Machine-learning estimates for materials that may not exist.

La2ScAl3 (P4/mmm) | ML-r2SCAN meta-GGA | √⟨v_F²⟩: 4.82 ×10⁵ m/s
ZrAlSb6Ir2Pt3 (Amm2) | ML-r2SCAN meta-GGA | √⟨v_F²⟩: 4.43 ×10⁵ m/s
LaAs2Ru3Pt5Rh6 (C2/m) | ML-r2SCAN meta-GGA | √⟨v_F²⟩: 2.56 ×10⁵ m/s
Ba2Si3SnPd4Pt11 (P-4m2) | ML-r2SCAN meta-GGA | √⟨v_F²⟩: 4.03 ×10⁵ m/s
AcTe₂ (#71) | ML-r²SCAN+rVV10 | √⟨v_F²⟩: 10.5 ×10⁵ m/s
Pd₂Ag (#140) | ML-r2SCAN meta-GGA | √⟨v_F²⟩: 4.56 ×10⁵ m/s
Hf₂PdFe₂Rh₂As₄ (#6) | ML-r2SCAN meta-GGA | √⟨v_F²⟩: 1.70 ×10⁵ m/s
Ba₂CuAu (#38) | ML-r2SCAN meta-GGA | √⟨v_F²⟩: 4.81 ×10⁵ m/s
V₄Au₃Sn₂ (#12) | ML-r2SCAN meta-GGA | √⟨v_F²⟩: 3.09 ×10⁵ m/s
Mn₃Co₂Ge₃ (#193) | ML-r2SCAN meta-GGA | √⟨v_F²⟩: 3.13 ×10⁵ m/s
ZrZnAl₄ (#65) | ML-r2SCAN meta-GGA | √⟨v_F²⟩: 6.35 ×10⁵ m/s
In4Bi (Imma) | ML-r2SCAN meta-GGA | √⟨v_F²⟩: 10.0 ×10⁵ m/s
BaNb₄S₈ (#12) | ML-r²SCAN+rVV10 | √⟨v_F²⟩: 2.99 ×10⁵ m/s
Sr5Sn4In (P4/mmm) | ML-r2SCAN meta-GGA | √⟨v_F²⟩: 8.4 ×10⁵ m/s
Nb₂Cu₃AuAl₄ (#115) | ML-r2SCAN meta-GGA | √⟨v_F²⟩: 4.24 ×10⁵ m/s
HfTiSiC (#164) | ML-r2SCAN meta-GGA | √⟨v_F²⟩: 5.42 ×10⁵ m/s